{"formula": "(100)-oriented tetragonal ZnIr5P surface", "sg": "P4/mmm, #123", "xc": "ML-r2SCAN", "surface energy [J/m²]": 2.10}